Estimated by a model fitted to DFT

orthorhombic Sr$_{2}$Sn(001) deposited on monoclinic LaVO$_{4}$(010) was studied in ML-estimated r²SCAN+rVV10, where its interface separation energy equals 0.9 J/m^2.
Within ML-estimated r²SCAN+rVV10, cubic LaRh$_{2}$(110) deposited on cubic YIr$_{2}$(110) is found to have an interface separation energy of 4.61 J/m^2.